Estimates for ideal, clean interfaces

Crystal	Method	Remark	Result
MoP<sub>2</sub>(010) (Cmc2<sub>1</sub>) on a Ba<sub>3</sub>P<sub>14</sub>(010) (P2<sub>1</sub>/c) substrate	ML-predicted r2SCAN+rVV10	this method failed a lab check: work of separation	interface separation energy 0.8 J/m²
PrMg(100) (Pm-3m) on a BaTe<sub>3</sub>(100) (P-42<sub>1</sub>m) substrate	ML-predicted r2SCAN+rVV10	this method failed a lab check: work of separation	interface separation energy 2.47 J/m²
Pbcn W2C(010) on P6422 TaSi2(10-11)	ML-predicted r2SCAN+rVV10	-	interface separation energy 4.36 J/m²
Pt(001) on top of Mg-terminated aluminium diboride-type MgB<sub>2</sub>(0001)	ML-predicted r2SCAN+rVV10	this method has passed no lab check, and failed one on pairs that react	work of interfacial separation per unit area 4.84 J/m²
RuSi(100) (P2<sub>1</sub>3) on an AuBr(001) (P4<sub>2</sub>/ncm) substrate	ML-predicted r2SCAN+rVV10	-	interface separation energy 0.67 J/m²
Y(0001) on C(001) (diamond structure)	ML-predicted r2SCAN+rVV10	this method failed its lab check	work of interfacial separation per unit area 4.32 J/m²
TbHg(110) (Pm-3m) on a Nb<sub>5</sub>Si<sub>3</sub>(110) (I4/mcm) substrate	ML-predicted r2SCAN+rVV10	-	interface separation energy 2.92 J/m²
TiSi<sub>2</sub>(111) (Fddd) on a Cu<sub>2</sub>MgSiS<sub>4</sub>(010) (Pmn2<sub>1</sub>) substrate	ML-predicted r2SCAN+rVV10	this method failed a lab check: work of separation	interface separation energy 0.79 J/m²
Hf<sub>2</sub>Si(101) (I4/mcm) on an Ir<sub>3</sub>Si(001) (I4/mcm) substrate	ML-predicted r2SCAN+rVV10	-	interface separation energy 5.35 J/m²
Ce(001) on top of HfO<sub>2</sub>(−111) (baddeleyite type)	ML-predicted r2SCAN+rVV10	this method failed a lab check: a work of adhesion's change between two substrates	work of interfacial separation per unit area 1.83 J/m²
Fm-3m LaS(100) on Im-3m V(100)	ML-predicted r2SCAN+rVV10	-	interface separation energy 1.98 J/m²
Sr(111) on top of fluorite-type BaF<sub>2</sub>(110)	ML-predicted r2SCAN+rVV10	this method failed a lab check: a work of adhesion's change between two substrates	work of interfacial separation per unit area 0.49 J/m²
TiAl(101) (P4/mmm) on a NbO(100) (Pm-3m) substrate	ML-predicted r2SCAN+rVV10	-	interface separation energy 3.6 J/m²
V<sub>2</sub>C(010) (Pbcn) on a Hf<sub>3</sub>AlN(010) (Cmcm) substrate	ML-predicted r2SCAN+rVV10	-	interface separation energy 4.24 J/m²
Fm-3m Pd(100) on P-421m AgYTe2(001)	ML-predicted r2SCAN+rVV10	this method failed a lab check: work of separation	interface separation energy 2.05 J/m²
V<sub>3</sub>Sb(111) (Pm-3n) on a CaF<sub>2</sub>(111) (Fm-3m) substrate	ML-predicted r2SCAN+rVV10	this method failed a lab check: work of separation	interface separation energy 1.52 J/m²
C2/c Al2Ge2O7(100) on Cc Cu2SiS3(010)	ML-predicted r2SCAN+rVV10	-	interface separation energy 0.99 J/m²
ZrO<sub>2</sub>(001) (P4<sub>2</sub>/nmc) on a Ca<sub>4</sub>P<sub>2</sub>O(001) (I4/mmm) substrate	ML-predicted r2SCAN+rVV10	-	interface separation energy 0.88 J/m²
Co(0001) on top of MnP-type IrSi(011)	ML-predicted r2SCAN+rVV10	this method has passed no lab check, and failed one on pairs that react	work of interfacial separation per unit area 3.52 J/m²
MgRh<sub>2</sub>O<sub>4</sub>(100) (Fd-3m) on a Cu<sub>3</sub>TaTe<sub>4</sub>(100) (P-43m) substrate	ML-predicted r2SCAN+rVV10	-	interface separation energy 1.41 J/m²
Fm-3m LaSb(100) on Im-3m Ta(100)	ML-predicted r2SCAN+rVV10	-	interface separation energy 2.53 J/m²
GaP(110) (F-43m) on a SrH<sub>2</sub>(100) (Pnma) substrate	ML-predicted r2SCAN+rVV10	-	interface separation energy 1.21 J/m²
TaN(10-10) (P-6m2) on a Gd<sub>3</sub>BiO<sub>3</sub>(20-1) (C2/m) substrate	ML-predicted r2SCAN+rVV10	this method failed a lab check: work of separation	interface separation energy 1.7 J/m²
P6/mmm TaB2(10-11) on Pm-3m ErMg(110)	ML-predicted r2SCAN+rVV10	-	interface separation energy 2.94 J/m²
NiGe(001) (Pnma) on a CrB<sub>4</sub>(001) (Pnnm) substrate	ML-predicted r2SCAN+rVV10	-	interface separation energy 3.14 J/m²
Al<sub>3</sub>Sc(111) on top of Ta-terminated ε-Fe2N-type Ta<sub>2</sub>N(0001)	ML-predicted r2SCAN+rVV10	this method has passed no lab check, and failed one on pairs that react	work of interfacial separation per unit area 4.47 J/m²
F-43m AlSb(110) on F-43m ZnS(110)	ML-predicted r2SCAN+rVV10	-	interface separation energy 0.47 J/m²
TiAl(101) (P4/mmm) on a Ti(10-11) (P6<sub>3</sub>/mmc) substrate	ML-predicted r2SCAN+rVV10	-	interface separation energy 3.79 J/m²
Pbcn W2C(010) on P63mc ZnO(10-10)	ML-predicted r2SCAN+rVV10	this method failed a lab check: work of separation	interface separation energy 2.65 J/m²
Al(111) on top of FeSi-type CoSi(001)	ML-predicted r2SCAN+rVV10	this method has passed no lab check, and failed one on pairs that react	work of interfacial separation per unit area 2.74 J/m²
Pd<sub>5</sub>B<sub>2</sub>(100) (C2/c) on a ScGe(001) (Cmcm) substrate	ML-predicted r2SCAN+rVV10	-	interface separation energy 3.15 J/m²
SnS<sub>2</sub>(0001) (P-3m1) on a Ge(111) (Fd-3m) substrate	ML-predicted r2SCAN+rVV10	-	interface separation energy 0.45 J/m²